{"formula": "hexagonal GaBa3N3", "sg": "P6_3/m", "xc": "ML-r²SCAN", "m_e* [mₑ]": 0.30}
{"formula": "orthorhombic Hg2Ti3Pt4(010) surface", "sg": "Cmmm", "xc": "ML-RPBE", "RPBE-calculated oxygen adsorption energy ΔE_O* [eV]": 2.28}